Surrogate-model predictions

ML-predicted hybrid DFT (HSE06) gives an aluminum–sodium defect pair (Al_B–Na_B) in zincblende boron nitride (remark: shallow levels aren't counted) a transition level above valence band (+1/0) of 0.31 eV.